At the ML-r2SCAN + spin-orbit coupling level, Rb2KSbF6 (R3) shows a valence-band spin splitting Δv of 1.17 meV.
According to ML-r2SCAN + spin-orbit coupling, LaPoCl (P4/nmm) has a valence-band spin splitting Δv of 0.00 meV.
According to ML-r2SCAN + spin-orbit coupling, LiScZn4As2I6 (Pc) has a valence-band spin splitting Δv of 1.11 meV.
According to ML-r2SCAN + spin-orbit coupling, Sn4SiSe6 (Cc) has a valence-band spin splitting Δv of 36.93 meV.
At the ML-r2SCAN + spin-orbit coupling level, Cs2TiS2Se (P-1) shows a valence-band spin splitting Δv of 0.00 meV.
At the ML-r2SCAN + spin-orbit coupling level, SrSb2F10 (Cc) shows a valence-band spin splitting Δv of 0.05 meV.
At the ML-r2SCAN + spin-orbit coupling level, AuIn5Se8 (P-42m) shows a valence-band spin splitting Δv of 0.18 meV.
According to ML-r2SCAN + spin-orbit coupling, RbCs2AuO2 (Pnnm) has a valence-band spin splitting Δv of 0.00 meV.
According to ML-r2SCAN + spin-orbit coupling, CsGdGeS3 (P2_1/m) has a valence-band spin splitting Δv of 0.00 meV.
At the ML-r2SCAN + spin-orbit coupling level, SrMgZnP2 (P3m1) shows a valence-band spin splitting Δv of 0.04 meV.
According to ML-r2SCAN + spin-orbit coupling, Bi4Ta3IO16 (P1) has a valence-band spin splitting Δv of 9.34 meV.
At the ML-r2SCAN + spin-orbit coupling level, Fr2SiBr6 (Fm-3m) shows a valence-band spin splitting Δv of 0.00 meV.
At the ML-r2SCAN + spin-orbit coupling level, Li2HgGeSe2S2 (C2) shows a valence-band spin splitting Δv of 12.82 meV.
At the ML-r2SCAN + spin-orbit coupling level, Ba2MgZrS5 (Cmc21) shows a valence-band spin splitting Δv of 0.01 meV.
At the ML-r2SCAN + spin-orbit coupling level, PtS2F2 (P-1) shows a valence-band spin splitting Δv of 0.00 meV.
According to ML-r2SCAN + spin-orbit coupling, Sr2ZnHfTe5 (Cmc2_1) has a valence-band spin splitting Δv of 0.94 meV.
At the ML-r2SCAN + spin-orbit coupling level, BaY6Si3Cr6O24F2 (P3m1) shows a valence-band spin splitting Δv of 0.06 meV.
According to ML-r2SCAN + spin-orbit coupling, C12H12F4O8Ca (P21/c) has a valence-band spin splitting Δv of 0.00 meV.
According to ML-r2SCAN + spin-orbit coupling, La4N2S3 (Pnnm) has a valence-band spin splitting Δv of 0.00 meV.
At the ML-r2SCAN + spin-orbit coupling level, C8H10Ca2N4O10S (P-1) shows a valence-band spin splitting Δv of 0.00 meV.
At the ML-r2SCAN + spin-orbit coupling level, Rb2SnAs2S6 (P-3m1) shows a valence-band spin splitting Δv of 0.00 meV.
According to ML-r2SCAN + spin-orbit coupling, O26H34Br2N6Ni (P-1) has a valence-band spin splitting Δv of 0.00 meV.
At the ML-r2SCAN + spin-orbit coupling level, Ge2B2S5 (P1) shows a valence-band spin splitting Δv of 4.34 meV.
At the ML-r2SCAN + spin-orbit coupling level, C10H24Bi2O2 (Pbcn) shows a valence-band spin splitting Δv of 0.00 meV.
According to ML-r2SCAN + spin-orbit coupling, Na2In2P2S6 (C2/m) has a valence-band spin splitting Δv of 0.00 meV.
According to ML-r2SCAN + spin-orbit coupling, CuInGe2Se6 (P-31c) has a valence-band spin splitting Δv of 0.00 meV.
At the ML-r2SCAN + spin-orbit coupling level, RbAcSnS4 (P21/m) shows a valence-band spin splitting Δv of 0.00 meV.
According to ML-r2SCAN + spin-orbit coupling, C17H13ClO2Mo (P-1) has a valence-band spin splitting Δv of 0.00 meV.
According to ML-r2SCAN + spin-orbit coupling, Pa3TlTeO10 (P6_3/m) has a valence-band spin splitting Δv of 0.00 meV.
According to ML-r2SCAN + spin-orbit coupling, CsNaAl2Br8 (R-3) has a valence-band spin splitting Δv of 0.00 meV.
At the ML-r2SCAN + spin-orbit coupling level, CaLa2Gd2MgSi2O12 (P-1) shows a valence-band spin splitting Δv of 0.00 meV.
According to ML-r2SCAN + spin-orbit coupling, CsTlI2 (R-3m) has a valence-band spin splitting Δv of 0.00 meV.